# Output of a DFT surrogate for known or invented materials

a (010)-oriented CsTlP2S6 surface (Imm2) (from the bulk band edges) was studied in ML-r2SCAN+rVV10, where its E_vac − E_VBM equals 5.79 eV. A (40-1) slab of cesium hafnium oxide Cs2Hf6O13 (C2/m) (from the bulk band edges) was studied in ML-r²SCAN, where its E_vac − E_VBM equals 6.15 eV. a (331)-oriented strontium magnesium molybdenum oxide surface (Fm-3m) (from the bulk band edges) was studied in ML-r²SCAN, where its E_vac − E_VBM equals 5.53 eV. A (100) slab of cesium indium arsenide Cs6InAs3 (P2_1/m) (from the bulk band edges) was studied in ML-r2SCAN+rVV10, where its E_vac − E_VBM equals 1.80 eV. The (11-20) surface of Li3NbO3 (P3) (from the bulk band edges) was studied in ML-HSE, where its E_vac − E_VBM equals 2.95 eV. Within ML-r²SCAN, the (13-1) surface of Y2CuHfO6 (C2/m) (from the bulk band edges) is found to have an E_vac − E_VBM of 5.78 eV. A (111) slab of magnesium molybdenum oxide MgMo5O8 (P2_1/c) (from the bulk band edges) was studied in ML-HSE, where its E_vac − E_VBM equals 4.54 eV. a (101)-oriented Ga2GeO5 surface (Pnnm) (from the bulk band edges) was studied in ML-r²SCAN, where its E_vac − E_VBM equals 7.95 eV. The (10-12) surface of Lu2Ge2Se5 (P-3m1) (from the bulk band edges) was studied in ML-HSE, where its E_vac − E_VBM equals 4.99 eV. Within ML-r2SCAN+rVV10, a (100)-oriented LiSi2BO6 surface (C2) (from the bulk band edges) is found to have an E_vac − E_VBM of 8.59 eV. A (21-34) slab of rubidium palladium sulfide RbPd2S3 (R-3m) (from the bulk band edges) was studied in ML-HSE, where its E_vac − E_VBM equals 5.50 eV. Within ML-r²SCAN, the (001) surface of PoOF2 (P21) (from the bulk band edges) is found to have an E_vac − E_VBM of 8.18 eV. Within ML-HSE, a (10-1)-oriented Sr6Bi2SbN surface (P2_1/c) (from the bulk band edges) is found to have an E_vac − E_VBM of 2.81 eV. a (0001)-oriented CsV2AsO8 surface (P-3) (from the bulk band edges) was studied in ML-HSE, where its E_vac − E_VBM equals 6.88 eV. Within ML-HSE, a (10-14) slab of potassium chromium selenide KCr3Se3 (P6_3/m) (from the bulk band edges) is found to have an E_vac − E_VBM of 4.87 eV. a (010)-oriented BaCr2(P2O7)2 surface (P-1) (from the bulk band edges) was studied in ML-HSE, where its E_vac − E_VBM equals 7.61 eV. The (131) surface of Ho3O3(AsO4) (C2/m) (from the bulk band edges) was studied in ML-r²SCAN (remark: 4f levels left out), where its E_vac − E_VBM equals 6.83 eV. A (11-20) slab of strontium calcium titanium oxide Sr3CaTiO6 (R-3c) (from the bulk band edges) was studied in ML-r²SCAN, where its E_vac − E_VBM equals 3.72 eV. A (10-11) slab of hafnium cobalt oxide HfCoO3 (R-3m) (from the bulk band edges) was studied in ML-HSE, where its E_vac − E_VBM equals 6.55 eV. The (001) surface of CoSnS (P-4) (from the bulk band edges) was studied in ML-HSE, where its E_vac − E_VBM equals 4.90 eV. Within ML-HSE, the (11-21) surface of WMoN4H4 (P-6m2) (from the bulk band edges) is found to have an E_vac − E_VBM of 4.52 eV. Within ML-HSE, a (001) slab of cesium platinum telluride Cs2PtTe2 (Immm) (from the bulk band edges) is found to have an E_vac − E_VBM of 2.33 eV. Within ML-r²SCAN, a (11-22)-oriented Bi7RhGe8Te20 surface (P3m1) (from the bulk band edges) is found to have an E_vac − E_VBM of 4.81 eV. a (210)-oriented ordered Cd0.5Zn0.5S surface (Pmn2_1) (from the bulk band edges) was studied in ML-r2SCAN+rVV10, where its E_vac − E_VBM equals 6.25 eV.